Formula; Space group; Functional; Result
BaRh12B6; R-3m; ML-r²SCAN; width of hyperbolic range 0.000 eV
Al₂Au₉Ba₂Ca₂Pd₄Sn₇; I4mm; ML-r²SCAN; colour CIELAB (L*) 80.3
B₁₀Cl₆F₆H₁₂; P2₁/c; ML-r2SCAN+rVV10 shifted to the HSE06 gap; predicted onset above band gap 0.142 eV
CaGa₁₆Ni₂₄Sr₇; P2₁/c; ML-r²SCAN; reflectance (450 nm) 45.3 %